Surrogate-model predictions

| Compound | Method | Remark | Work of separation W_sep [J m⁻²] |
|---|---|---|---|
| face-centered cubic Pd(110)/monoclinic Cu2SnS3(010) | estimated r2SCAN+rVV10 | this method failed a lab check: work of separation | 2.57 |
| cubic CoSi2(111)/tetragonal VNi3(112) | estimated r2SCAN+rVV10 | - | 4.2 |
| I4/mmm TiAl3(001) on R-3m NaLuS2(0001) | estimated r2SCAN+rVV10 | this method failed a lab check: work of separation | 0.52 |
| face-centered cubic Th(111)/hexagonal CuS(0001) | estimated r2SCAN+rVV10 | - | 4.23 |
| Pmmn Cu3Sn(001) on I4/mmm Pt2Si(100) | estimated r2SCAN+rVV10 | - | 2.36 |
| Im-3m Cs(110) on P-1 Mg2V2O7(001) | estimated r2SCAN+rVV10 | this method failed a lab check: work of separation | 0.88 |
| SiC(110) (F-43m)/orthorhombic perovskite BaPbO3(121) | estimated r2SCAN+rVV10 | - | 2.56 |
| tetragonal Sn(101)/monoclinic NbSb2(10-1) | estimated r2SCAN+rVV10 | - | 0.95 |
| Zr-terminated SrZrO3(101) covered by CuAu(101) | estimated r2SCAN+rVV10 | this method failed a lab check: a work of adhesion's change between two substrates | 0.95 |
| orthorhombic CaCl2(010)/rhombohedral YOF(01-12) | estimated r2SCAN+rVV10 | - | 0.45 |
| orthorhombic Cu2SnTe3(010)/orthorhombic Pb2OClF(111) | estimated r2SCAN+rVV10 | this method failed a lab check: work of separation | 0.36 |
| CsCl-type VTc(110)/triclinic In4Sn3O12(01-1) | estimated r2SCAN+rVV10 | this method failed a lab check: work of separation | 2.93 |
| Fd-3m LaRu2(100) on P-4m2 Si3Ge(112) [diamond structure (110)] | estimated r2SCAN+rVV10 | this method failed a lab check: work of separation | 3.21 |
| Pm-3m Cu3Au(100) on Pnma NiSi(011) | estimated r2SCAN+rVV10 | - | 3.36 |
| W-terminated WC(0001) covered by Ce(001) | estimated r2SCAN+rVV10 | this method has passed no lab check, and failed one on pairs that react | 3.45 |
| F-43m InSb(111)A on Pnma PbBr2(001) | estimated r2SCAN+rVV10 | - | 0.36 |
| hexagonal Tm(10-10)/P-Ti3AlC(100) | estimated r2SCAN+rVV10 | - | 2.62 |
| rhombohedral Ge4As2Te7(0001)/rhombohedral ScCl3(0001) | estimated r2SCAN+rVV10 | - | 0.19 |
| I4/mcm Hf2Ge(211) on Cmcm HfSi2(021) | estimated r2SCAN+rVV10 | - | 3.17 |
| cubic LaRh2(110)/orthorhombic BaPd(010) | estimated r2SCAN+rVV10 | - | 1.73 |
| tetragonal TiSb2(110)/trigonal Er2O2Se(01-11) | estimated r2SCAN+rVV10 | this method failed a lab check: work of separation | 0.88 |
| OsB2(110) covered by Al(001) | estimated r2SCAN+rVV10 | this method has passed no lab check, and failed one on pairs that react | 2.81 |
| B2 PrCd(111)/rhombohedral Ni3S2(10-11) | estimated r2SCAN+rVV10 | - | 2.52 |
| Fm-3m Ag(110) on R-3c Al2O3(01-12) | estimated r2SCAN+rVV10 | this method failed a lab check: work of separation | 0.82 |
| face-centered cubic Au(111)/tetragonal ThOS(001) | estimated r2SCAN+rVV10 | this method failed a lab check: work of separation | 0.81 |
| cubic NbO(100)/orthorhombic Rb2P3(111) | estimated r2SCAN+rVV10 | this method failed a lab check: work of separation | 1.14 |
| tetragonal NbAs(001)/trigonal Ti6O(10-10) | estimated r2SCAN+rVV10 | - | 5.45 |
| CsCl-type HoRh(110)/CaF2-type NiSi2(110) | estimated r2SCAN+rVV10 | - | 2.99 |
| cubic CuI(110)/trigonal SiO2(10-11) | estimated r2SCAN+rVV10 | - | 0.75 |
| cubic antiperovskite Na3OCl(110)/NaCl-type KI(110) | estimated r2SCAN+rVV10 | - | 0.36 |
| HfO2(010) (Pbca)/monoclinic TiS3(001) | estimated r2SCAN+rVV10 | - | 0.32 |
| Pnma Ca2Si(011) on Fm-3m Rb2Te(110) | estimated r2SCAN+rVV10 | - | 0.53 |